Estimates for ideal, clean interfaces

With ML-predicted r2SCAN+rVV10, we obtain for cubic ZrN(100) on bcc K(100) an interfacial work of separation of 0.46 J m-2.
Calculations on Fm-3m Rh(100) on Pm-3m PdCu3(110) with ML-predicted r2SCAN+rVV10 yield an interfacial work of separation of 4.29 J m-2.
With ML-predicted r2SCAN+rVV10, we obtain for monoclinic HfSe3(001) on tetragonal MgH2(100) an interfacial work of separation of 0.18 J m-2.
Calculations on Pmmn Ag3Sn(100) on P42/nmc HfO2(100) with ML-predicted r2SCAN+rVV10 (remark: this method failed a lab check: work of separation) yield an interfacial work of separation of 0.8 J m-2.
Calculations on rhombohedral Sb(0001) on orthorhombic PtSi(011) with ML-predicted r2SCAN+rVV10 yield an interfacial work of separation of 0.82 J m-2.
With ML-predicted r2SCAN+rVV10, we obtain for Fd-3m MgCu2(111) on Pm-3m Ti3InN(111) an interfacial work of separation of 3.41 J m-2.
With ML-predicted r2SCAN+rVV10, we obtain for Cmcm YSi(010) on I-42d AgInSe2(110) (remark: this method failed a lab check: work of separation) an interfacial work of separation of 1.56 J m-2.
With ML-predicted r2SCAN+rVV10, we obtain for P-3m1 Co2AlSi2(11-20) on P63/mmc Mo2GaC(10-12) an interfacial work of separation of 2.78 J m-2.